# Output of a DFT surrogate for known or invented materials (not first-principles results)

With ML-LDA, we obtain for the (10-10) surface of Si3BGe2 [P6/mmm] a surface energy γ of 1.26 J/m2.